Rough figures, taken from calculations and perturbed at random.

The approximate r2SCAN+rVV10 with HSE06 band edges result for the conduction offset (film less substrate) of Fm-3m MgO(100) on P63/mmc MoTe2(0001) is about 4.46 eV.
Approximate r2SCAN+rVV10 with HSE06 band edges puts the conduction offset (film less substrate) for a film of cubic AlP(111)A on trigonal Pr2O3(0001) (remark: 4f levels left out) at -0.29 eV.
Checked the approximate r2SCAN+rVV10 with HSE06 band edges conduction offset (film less substrate) for Pm-3m BaSnO3(110) on P41212 SiO2(100) and got -3.5 eV.
In this work, the conduction offset (film less substrate) for a film of rhombohedral Ba3P2O8(0001) on SiO2(101) [P41212] at the approximate r2SCAN+rVV10 with HSE06 band edges level is about 3.68 eV.
In the approximate r2SCAN+rVV10 with HSE06 band edges description of P42/nmc HfO2(001) on P-4m2 InGaP2(001) [zincblende (100)], the conduction offset (film less substrate) is about 0.09 eV.
The approximate r2SCAN+rVV10 with HSE06 band edges value of the conduction offset (film less substrate) for a film of orthorhombic MgSiN2(010) on orthorhombic PdF4(100) is 3.38 eV.
With the approximate r2SCAN+rVV10 with HSE06 band edges functional, the conduction offset (film less substrate) for R-3m YOF(0001) on P63mc ZnO(0001)A works out to 3.95 eV.
The conduction offset (film less substrate) that approximate r2SCAN+rVV10 with HSE06 band edges assigns to a film of cubic CsBr(110) on SiC(110) [F-43m] is 1.16 eV.
The predicted conduction offset (film less substrate) for a film of cubic NdN(100) on cubic TmN(100) (remark: 4f levels left out), using approximate r2SCAN+rVV10 with HSE06 band edges, is about -0.42 eV.
With approximate r2SCAN+rVV10 with HSE06 band edges, the conduction offset (film less substrate) for a film of cubic SrN2O6(100) on orthorhombic Ag2O3(010) is 3.28 eV.
Within the approximate r2SCAN+rVV10 with HSE06 band edges approximation, the conduction offset (film less substrate) for a film of hexagonal CaP(10-10) on rhombohedral GeSb2Te4(0001) takes the value about 0.70 eV.
According to approximate r2SCAN+rVV10 with HSE06 band edges, the conduction offset (film less substrate) for a film of cubic PbS(110) on orthorhombic ZnSb(010) equals -0.54 eV.
The predicted conduction offset (film less substrate) for Pmn21 Cu2HgSiSe4(010) on Fm-3m Mg2Ge(111), using approximate r2SCAN+rVV10 with HSE06 band edges, is about -0.6 eV.
Going by approximate r2SCAN+rVV10 with HSE06 band edges, the conduction offset (film less substrate) for a film of cubic Cu3TaTe4(100) on cubic BaSnO3(100) should be about 0.41 eV.
For a film of orthorhombic Ca2Ge(001) on tetragonal Nd2O2Te(101) (remark: 4f levels left out), the approximate r2SCAN+rVV10 with HSE06 band edges conduction offset (film less substrate) is about 0.6 eV.
Method: approximate r2SCAN+rVV10 with HSE06 band edges; property: conduction offset (film less substrate); structure: a film of cubic SnTe(110) on rhombohedral BaTiO3(11-20); value: 0.3 eV.
For a film of tetragonal NbO2(100) on tetragonal YPO4(100), we find the approximate r2SCAN+rVV10 with HSE06 band edges conduction offset (film less substrate) to be about -2.47 eV.
